# ML estimates for known or invented materials (not simulated directly)

At the ML-DFT (r2SCAN) level, FeB4 on c-BN(110) shows an areal energy density of the interface of 4.17 J m-2.
At the ML-DFT (r2SCAN) level, Cu2Sb on InAlAs2(001) shows an areal energy density of the interface of 0.62 J m-2.
According to ML-DFT (r2SCAN), a TiPdGe/c-BN (110) stack has an areal energy density of the interface of 3.22 J m-2.
At the ML-DFT (r2SCAN) level, a Hf2Au/Si (001) stack shows an areal energy density of the interface of 0.41 J m-2.
At the ML-DFT (r2SCAN) level, a Ca/AlGaN2 (0001) stack shows an areal energy density of the interface of 0.04 J m-2.
According to ML-DFT (r2SCAN), CuTe on N-terminated diamond(001) has an areal energy density of the interface of 3.70 J m-2.
At the ML-DFT (r2SCAN) level, YGe on BP(110) shows an areal energy density of the interface of 0.63 J m-2.
At the ML-DFT (r2SCAN) level, a Mo2N/O-terminated diamond (110) stack shows an areal energy density of the interface of -1.09 J m-2.
According to ML-DFT (r2SCAN), NbMnGe on Cd2SeTe(001) has an areal energy density of the interface of 1.13 J m-2.
According to ML-DFT (r2SCAN), a VH2/AlSb (001) stack has an areal energy density of the interface of 1.06 J m-2.
At the ML-DFT (r2SCAN) level, a HfGa3/CdTe (110) stack shows an areal energy density of the interface of 0.96 J m-2.
At the ML-DFT (r2SCAN) level, a Ni3Sb/Cd2SeTe (110) stack shows an areal energy density of the interface of 0.73 J m-2.